Estimates from a network trained on simulations for known or invented materials (not simulated directly):

* orthorhombic MgB2Se4 (Cccm, orthorhombic), boron monovacancy (V_B): ML-HSE06 hybrid DFT (remark: further charges may be stable) transition level above valence band (0/-1) 0.8 eV
* MoSeS (P-6m2), Se on S's site, in the growth that favours it most: ML-r2SCAN+rVV10 with HSE06 band edges (remark: further charges may be stable) formation energy with Fermi level in mid gap -0.1 eV
* trigonal RbInNpCl6 (P-31c, trigonal): ML-HSE06 hybrid DFT estimated band gap 2.4 eV
* rhombohedral Li2Bi3TaO8 (R-3m, rhombohedral): ML-r2SCAN meta-GGA electronic permittivity by r2SCAN 5.1
* ScNi2Ga/c-BN(001) Schottky junction: ML-r2SCAN meta-GGA interface energy 3.2 J/m²
* (B2O3)0.61(Y2O3)0.24(Li2O)0.15 glass: ML-r2SCAN+rVV10 (remark: a learned potential made the glass) density 3.2 g/cm³
* orthorhombic Ba4AuN (Cmcm, orthorhombic), (130) slab: ML-r2SCAN meta-GGA surface energy 0.3 J/m²
* amorphous Mg28Se72: ML-r2SCAN+rVV10 (remark: a learned potential made the glass) density 4.0 g/cm³
* rhombohedral Sr2Mg2Zr4Al3BN12 (R-3m, rhombohedral): ML-HSE06 hybrid DFT estimated band gap 1.5 eV
* LaZrCo2 (R-3m): ML-r2SCAN meta-GGA estimated band gap 0.0 eV
* triclinic Hg4Zn3MgSe8 (P1, triclinic): ML-r2SCAN+rVV10 bulk modulus 58 GPa
* rhombohedral Ga2O3(10-11) covered by cubic GaAs(110): ML-r2SCAN+rVV10 with HSE06 band edges valence offset (film less substrate) 3.6 eV
* rhombohedral Y3In3Te4I4 (R3m, rhombohedral): ML-HSE06 hybrid DFT estimated band gap 1.1 eV
* trigonal AuSbS2 (P3121, trigonal): ML-r2SCAN+rVV10 formation energy -0.2 eV per atom
* tetragonal Ni2InSi2 (I4/mmm, tetragonal): ML-r2SCAN meta-GGA shear modulus 49 GPa
* Pd2As on InAs(001): ML-r2SCAN with HSE06 band edges (remark: this method failed a lab check) electron barrier -0.3 eV